# ML estimates for known or invented materials

formula, space group, functional, intensity reflection coefficient at 650 nm [%]
Mg2Si3Zr, Cmmm, ML-DFT (r2SCAN), 55.4
Ca3In4Pt4, Immm, ML-DFT (r2SCAN), 59.8
LaMg2Pd2, P63mc, ML-DFT (r2SCAN), 63.6
Mn2PdPt5, Pbam, ML-DFT (r2SCAN), 59.2
NdSc2Zn6, C2/m, ML-DFT (r2SCAN), 57.3
Ca3Ir3SeSi12Zr, I4mm, ML-DFT (r2SCAN), 52.0
NPd4, Pm-3m, ML-DFT (r2SCAN), 57.7
Ge2SnZr2, I4/mmm, ML-DFT (r2SCAN), 52.9
BaCuPtSb2, P312, ML-r²SCAN+rVV10, 42.9
In4Ni3Ge3PdPt3Au6, P4/nmm, ML-DFT (r2SCAN), 63.3
WV, Pm-3m, ML-DFT (r2SCAN), 57.0
As2Ir2Rh2Tm, P4/mmm, ML-DFT (r2SCAN), 52.1
Al4Ca5HgRaRh, C2, ML-DFT (r2SCAN), 56.4
Ba2Ge3PdZn4, P-4m2, ML-DFT (r2SCAN), 50.1
CoGaLa2Tl3Yb, P3, ML-DFT (r2SCAN), 57.4
Pd6Sb6SrZn5, P2/c, ML-DFT (r2SCAN), 52.3
MgScSn2, P4/mmm, ML-DFT (r2SCAN), 63.9
BaRu2Ti, P4/mmm, ML-DFT (r2SCAN), 52.2
CaAl6Zn8Ag4, P2/m, ML-DFT (r2SCAN), 72.3
AlBa4Cu3, Pmm2, ML-DFT (r2SCAN), 56.5
Mn2PdGe3, Pmm2, ML-DFT (r2SCAN), 56.7
PtRh3Zr2, P-3m1, ML-DFT (r2SCAN), 53.7
Pd2ZnZr, P4/mmm, ML-DFT (r2SCAN), 54.9
K4Ba2Bi3Pd24, Pmma, ML-DFT (r2SCAN), 55.9
B14Nb2PtV5Zr15, P-6m2, ML-DFT (r2SCAN), 53.2
Sr6Sn2NS, Fm-3m, ML-r²SCAN+rVV10, 30.9
Al4GeNi2Sc, Amm2, ML-DFT (r2SCAN), 55.7
Zr3Co4Al, I4/mmm, ML-DFT (r2SCAN), 47.1
Ho8NiS3Te4, R-3m, ML-r²SCAN+rVV10, 33.7
Ag5CuSi, P4/mmm, ML-DFT (r2SCAN), 79.7
La2ScAgC, P4/mmm, ML-DFT (r2SCAN), 46.6
InPdYZr, P4mm, ML-DFT (r2SCAN), 53.5